Estimates, from a fitted model

Columns: ML-estimated band gap [electron volts]; ML-estimated formation enthalpy [eV atom⁻¹]; ML-estimated Debye temperature [K]; ML-estimated bulk modulus K [gigapascals]; ML-estimated total thermal conductivity [W/(m K)]
Tl0.9In0.49Sn0.51Se2 1.29, -0.49, 150, 24.8, 0.428
Ag2GeP2 0.88, -0.06, 240, 77, 1.84
LaCl2.25Br0.75 6.33, -2.7, 220, 35.9, 1.09
O5SSn2 3.64, -1.6, 270, 39.2, 2.70
K0.95Na0.05ZnN 1.41, -0.22, 360, 60, 4.37
CsCd0.06Zn0.94As 1.11, -0.54, 200, 30.1, 1.55
Na2In3AgSe6 1.81, -0.77, 180, 33.9, 0.72
RhAs0.95P0.05Se 1.03, -0.65, 370, 148, 9.0
Ag2In2SiSe5.92S0.08 1.75, -0.51, 180, 37.0, 0.57
Al4NdNaS8 3.27, -1.6, 320, 41.8, 1.09
SnSrAg2S4 1.59, -0.9, 200, 40.4, 0.63
Ga0.94In0.06As0.079Sb0.921 0.64, -0.21, 270, 57, 8.3
Cs2La2PdI12 1.77, -1.3, 96, 10.6, 0.448
Sr0.06Ba0.94O 4.21, -2.9, 290, 75, 1.46
Ge0.19TePb0.81 0.29, -0.32, 170, 38.9, 1.20
ZnMn2GeO6 2.03, -2.0, 490, 161, 3.01
MnSbSe2Cl 1.64, -0.71, 190, 35.1, 1.07
Cd0.86Zn0.14O 2.56, -1.4, 350, 150, 4.10
TaNS 1.50, -1.1, 330, 114, 9.4
Sr1.8Ba0.2V3Se5O18 2.42, -1.9, 340, 46.8, 1.36
Mg0.04Ba0.96Se 3.41, -2.3, 200, 41.5, 3.14
Al4As4CdO10S3 3.95, -2.0, 340, 46.9, 2.09
Tl2NaSbS4 1.89, -0.49, 150, 22.3, 0.56
SmBSb2O7.7Te0.3 3.58, -2.3, 370, 98, 2.27